Task: estimate the ML-HSE06 result for Sr3La6TiTl4O16 (Pmm2).
Answer: ε_inf 4.46

Q: What does ML-r2SCAN give for Be2SeS (I-42d)?
A: The ε_inf is 5.30.

Task: estimate the ML-r2SCAN result for Si13As9 (C2/m).
Answer: ε_inf 9.1

Task: estimate the ML-r2SCAN result for Be2Ge2Sb3P (C2).
Answer: high-frequency dielectric constant ε_∞ (r2SCAN) 13.8

Q: What does ML-r2SCAN give for Ba2GeS4 (P21/m)?
A: The high-frequency dielectric constant ε_∞ (r2SCAN) is 4.61.

Q: What does ML-r2SCAN give for lanthanum sulfobromide (P4/nmm)?
A: The ε_inf is 5.27.

Q: What does ML-r2SCAN give for SnOS (P21/c)?
A: The high-frequency dielectric constant ε_∞ (r2SCAN) is 5.20.

Q: What does ML-r2SCAN and r2SCAN+rVV10 give for SnHgAg2Te2S2 (C2)?
A: The ε_inf is 10.9.

Task: estimate the ML-r2SCAN result for MgGa4P4Te (Imm2).
Answer: high-frequency dielectric constant ε_∞ (r2SCAN) 8.8

Q: What does ML-HSE06 give for SrV2O10Cr2 (Fdd2)?
A: The ε_inf is 4.83.

Task: estimate the ML-HSE06 result for MgFeGaO4 (magnesium iron gallium oxide) (Imma).
Answer: ε_inf 3.88

Task: estimate the ML-HSE06 result for Rb4Al2S5 (P-1).
Answer: ε_inf 3.26

Q: What does ML-r2SCAN give for LuP3O9 (C2221)?
A: The ε_inf is 2.55.

Q: What does ML-r2SCAN give for Ba4As2Se (Pnma)?
A: The high-frequency dielectric constant ε_∞ (r2SCAN) is 7.16.

Q: What does ML-HSE06 give for RbGa3 (I-4m2)?
A: The ε_inf is 23.8.

Task: estimate the ML-HSE06 result for PtRa2TeO6 (Fm-3m).
Answer: ε_inf 5.47